Estimated by a model fitted to DFT

Compound  Method  Work of separation [J/m²]
I4/mmm TiGa3(001)/P4/mbm Nb3Si2(111) interface  surrogate r2SCAN+rVV10  3.4